Surrogate-model predictions

At the ML-r²SCAN+rVV10 level, a SiC (110) [F-43m]/antifluorite Na2Te (110) stack shows a work of separation of 0.87 J/m².
According to ML-r²SCAN+rVV10, a tetragonal Zr3Te (100)/tetragonal Zr3Ge (100) stack has a work of separation of 3.31 J/m².
According to ML-r²SCAN+rVV10, the FeB-structured TiB (101)/K (110) interface (remark: this method has passed no lab check, and failed one on pairs that react) has a work of separation of 1.15 J/m².
According to ML-r²SCAN+rVV10, Im-3m Na(111) on P-421c Pd4Se(100) has a work of separation of 1.95 J/m².
At the ML-r²SCAN+rVV10 level, an orthorhombic BiInO3 (100)/tetragonal AlInAs2 (112) [zincblende (110)] stack shows a work of separation of 1.59 J/m².
At the ML-r²SCAN+rVV10 level, I41/amd Sn(100) on Fd-3m Si(110) (remark: this method failed a lab check: work of separation) shows a work of separation of 1.65 J/m².
According to ML-r²SCAN+rVV10, a perovskite Ti3AlC (100)/orthorhombic YGe (001) stack has a work of separation of 2.45 J/m².
At the ML-r²SCAN+rVV10 level, a cubic Ir (100)/cubic Cu3TaSe4 (100) stack (remark: this method failed a lab check: work of separation) shows a work of separation of 1.59 J/m².
According to ML-r²SCAN+rVV10, a trigonal Er2O2Se (0001)/hexagonal InGaO3 (0001) stack has a work of separation of 1.27 J/m².
At the ML-r²SCAN+rVV10 level, a fcc Cu (110)/hexagonal SrIn2P2 (0001) stack (remark: this method failed a lab check: work of separation) shows a work of separation of 2.4 J/m².
At the ML-r²SCAN+rVV10 level, P63/mmc AuSn(10-11) on Fm-3m Th(111) shows a work of separation of 2.63 J/m².
At the ML-r²SCAN+rVV10 level, a trigonal La2O2S (01-11)/rhombohedral NaYS2 (10-14) stack shows a work of separation of 1.18 J/m².
According to ML-r²SCAN+rVV10, Fd-3m YPt2(100) on P-4m2 AlInP2(112) [zincblende (110)] (remark: this method failed a lab check: work of separation) has a work of separation of 2.16 J/m².
According to ML-r²SCAN+rVV10, a tetragonal YB4 (100)/B2 HoRh (111) stack has a work of separation of 3.2 J/m².
At the ML-r²SCAN+rVV10 level, I-42d CuPN2(101) on P21/m PbTi3O7(001) shows a work of separation of 1.03 J/m².
According to ML-r²SCAN+rVV10, a tetragonal TiAlN2 (001) [rock salt (100)]/AlB2-type YSi2 (10-10) stack has a work of separation of 2.73 J/m².